AlSb₀.₄₃₇₅P₀.₅₆₂₅/GaP₀.₉₃₇₅As₀.₀₆₂₅ grown on GaAs(001) by ML-HSE06+SOC (remark: this method failed a lab check) → band offset CBM(second layer) − CBM(first layer) 0.10 eV
AgZn on an AlP (001) substrate by ML-r²SCAN with HSE06 band edges (remark: this method failed a lab check) → n-type SBH 0.91 eV
CdBeSe2 (Pna21), K on Cd's site, in the growth that favours it most by ML-r²SCAN with HSE06 band edges (remark: further charges may be stable) → ΔH_f (E_F = E_VBM + E_g/2) 1.18 eV
amorphous Si55Ga28H9O8 at 2.474 g/cm³ by ML-r²SCAN+rVV10 (remark: a learned potential made the glass) → formation energy -0.08 eV/atom
hexagonal Y₃MnCuPd (#187) by ML-DFT-r2SCAN → predicted band gap 0.00 eV
triclinic Li₂PdP₄O₁₂ (#2) by ML-DFT-HSE06 → static dielectric constant ε_0 5.03
Lu₃Si₅ on a CdSe (101̄0) substrate by ML-DFT-r2SCAN → interface energy E_int -0.64 J/m²
tetragonal SrPd₂AsP (#129) by ML-DFT-r2SCAN → ħω_p 4.33 eV